Neural-network predictions for real and hypothetical materials (not calculations):

compound  symmetry  functional  Debye temperature [K]
BaSi2Nb2O6  No. 123  ML-r2SCAN+U  581
Sr5Rh2As  No. 140  ML-r2SCAN  205
Dy2CoTiO6  No. 14  ML-r2SCAN+U  487
Zn2TiCu  No. 123  ML-r2SCAN  399
Sc4Al2ZnHg2S12  No. 159  ML-r2SCAN  294
Mn2V4RuRh3  No. 127  ML-r2SCAN  435
Hf(BH4)4  No. 65  ML-r2SCAN+rVV10  283
ScZr2NbC4  No. 166  ML-r2SCAN  752
LaScZn10  No. 47  ML-r2SCAN  351
Ta10Ge6SO  No. 166  ML-r2SCAN  358
Sr3V2In5Sb3As2  C2  ML-r2SCAN+rVV10  217
Nd7EuPt8O28  No. 10  ML-r2SCAN  419
Ca5LaIn6  No. 65  ML-r2SCAN  230
NaNd2GdAs2O10  No. 5  ML-r2SCAN  396
ordered Mg0.25Zn0.75  No. 59  ML-r2SCAN  321
TiTa2Si  Cmcm  ML-r2SCAN  360
CaMnIrGa2  No. 119  ML-r2SCAN  286
C16H15ClN2O6  No. 2  ML-r2SCAN+rVV10  309
CaYIn2Au4  P4/mmm  ML-r2SCAN  166
DyPCu  No. 62  ML-r2SCAN  362
Sr4TaAl5Ga2O17  Cmmm  ML-r2SCAN  521
Rb2LaNb2O7Br  No. 123  ML-r2SCAN  323
Y2Zn7Ga  No. 115  ML-r2SCAN  308
ScInSn  No. 194  ML-r2SCAN  229